Surrogate-model predictions

When amorphous Ga23Ge7Te70 is calculated with ML-r2SCAN with HSE06's shift (remark: a learned potential made the glass; this method failed a lab check), the predicted Tauc bandgap Eg is 0.70 eV.

When amorphous 43BaO-25PbO-22SiO2-10TeO2 (mol%) is calculated with ML-r2SCAN with HSE06's shift (remark: a learned potential made the glass; this method failed a lab check), the predicted Tauc bandgap Eg is 3.38 eV.